A fitted model's guesses for known or invented materials.

Task: estimate the ML-r2SCAN with HSE06's shift result for a-(Ta₂O₅)₀.₆₅₈(P₂O₅)₀.₁₄₄(CaO)₀.₁₉₈ (remark: a learned potential made the glass; this method failed a lab check).
Answer: estimated Tauc gap 4.8 eV

Q: What does ML-r²SCAN give for Cr in Ni at 750 K?
A: The free energy of segregation to grain boundaries is -0.2 eV.

Q: What does ML-HSE give for IH₄HCO₂ in Pc?
A: The estimated band gap is 4.7 eV.

Q: What does ML-HSE06+SOC give for the Ga₀.₁₂₅In₀.₈₇₅As/Zn₀.₂₅Cd₀.₁₂₅Mg₀.₆₂₅Se heterojunction on a (001) InP substrate (remark: this method failed a lab check)?
A: The hole barrier from the first layer into the second is 1.5 eV.

Q: What does ML-HSE06+SOC give for the In₀.₅₆₂₅Al₀.₃₁₂₅Ga₀.₁₂₅P/In₀.₅Ga₀.₅As₀.₅₆₂₅P₀.₄₃₇₅ heterojunction on a (001) InP substrate (remark: this method failed a lab check)?
A: The hole barrier from the first layer into the second is -0.3 eV.

Q: What does ML-r²SCAN give for MgHfSb₂O₈ in Cmmm?
A: The estimated band gap is 2.4 eV.

Q: What does an ML model of a learned potential give for amorphous Se68Ti32 oxide?
A: The density is 3.8 g/cm³.

Task: estimate the ML-r2SCAN+rVV10, quasi-harmonic to first order result for Nb4W3 in I4/mmm.
Answer: mean linear thermal expansion at 300 K by r2SCAN 6 10⁻⁶/K

Task: estimate the ML-r2SCAN+rVV10 result for Ga (010)/Nb-terminated Nb₂AlC (0001) (remark: this method failed a lab check).
Answer: work of separation 3.7 J/m²

Task: estimate the ML-r2SCAN+rVV10 result for a-(ZnO)₀.₇₂₆(Al₂O₃)₀.₂₇₄ (remark: a learned potential made the glass).
Answer: Young's modulus 107 GPa

Task: estimate the ML-r2SCAN+rVV10 with HSE06 band edges result for a film of hexagonal GaS (0001) on orthorhombic Sr₂Nb₂O₇ (010).
Answer: valence offset (film less substrate) 1.5 eV

Q: What does ML-r²SCAN give for Sm₂W₂O₉ in P2₁/c?
A: The static dielectric constant is 22.

Task: estimate the ML-r2SCAN with HSE06 band edges result for the LaIr₂/ZnO (0001̄) interface (remark: this method failed a lab check).
Answer: electron barrier 0.1 eV

Q: What does ML-r²SCAN give for LiGaSn₃H₄I₃Cl₃ in P2₁/c?
A: The electronic permittivity by r2SCAN is 4.6.

Task: estimate the ML-r2SCAN+rVV10 result for TiTeSe (2L) (remark: this method failed a lab check).
Answer: work of separation 0.33 J/m²

Task: estimate the ML-r²SCAN result for amorphous Te31Ta30Al22Y17 oxide (remark: a learned potential made the glass).
Answer: formation energy -2.6 eV/atom